Q: What does ML-r2SCAN give for scheelite-type LiYMo2O8 (I-4, no. 82)?
A: The electron effective mass is 2.58 m_0.

Task: estimate the ML-r2SCAN with HSE06 band edges result for a Ru self-interstitial (Ru_{i}) in Ru11IrO48 (C2, no. 5) (Δμ at the growth limit of lowest defect ΔHf) (remark: further charges may be stable).
Answer: ΔHf (EF = E_VBM + Eg/2) 2.67 eV

Q: What does ML-r2SCAN give for Ca3Cr on silica (remark: a learned potential made the glass)?
A: The unrelaxed work of adhesion is 3.15 J/m2.

Q: What does ML-r2SCAN give for Nb4SiSnSe4 (I4/mmm, no. 139)?
A: The bulk modulus B is 66 GPa.